Approximate values from a learned model for possibly hypothetical materials

We ran ML-DFT-HSE06 on Co14SiGe3B2 (C2/m, #12) and found that its estimated energy band gap is 0.00 eV. When PtHgCuO4 (Imma, #74) is calculated with ML-DFT-HSE06, the estimated energy band gap is 2.04 eV. When Fe4SrBaS8 (P1, #1) is calculated with ML-DD-r2SCANH with spin-orbit coupling, the estimated energy band gap is 2.35 eV. We ran ML-DFT-HSE06 on Ga4LaBaFr3As2O15 (C2/m, #12) and found that its estimated energy band gap is 4.22 eV. We ran ML-DFT-HSE06 on AcFrSe2 (R-3m, #166) and found that its estimated energy band gap is 3.09 eV. When MnMg7(BF4)8 (P1) is calculated with ML-DFT-HSE06, the estimated energy band gap is 3.27 eV. We ran ML-DFT-HSE06 on C11H12O2S2 (P2_1, #4) and found that its estimated energy band gap is 3.94 eV. When Ba2ZrO4 (Pnma) is calculated with ML-DFT-HSE06, the estimated energy band gap is 5.30 eV. When Bi5Ag3Ni2Zn20 (C2/c, #15) is calculated with ML-DFT-HSE06, the estimated energy band gap is 0.00 eV. We ran ML-G0W0 with spin-orbit coupling on Cd2CaO3 (R-3m, #166) and found that its estimated energy band gap is 2.45 eV. We ran ML-DFT-HSE06 on C11H16N2O4S (P21) and found that its estimated energy band gap is 5.04 eV. We ran ML-DFT-HSE06 on Zn(SeH)2·H2Se (R3, #146) and found that its estimated energy band gap is 3.74 eV. When B16H20RhN14 (P-1, #2) is calculated with ML-DFT-HSE06, the estimated energy band gap is 2.59 eV. We ran ML-PBE0 on AlSc7GeSi7O28 (P1, #1) and found that its estimated energy band gap is 7.02 eV. We ran ML-DFT-HSE06 on Ni4Cu12ScO44 (P1, #1) and found that its estimated energy band gap is 1.07 eV. We ran ML-DFT-HSE06 on IrCuNi2O4 (I-42m, #121) and found that its estimated energy band gap is 0.20 eV.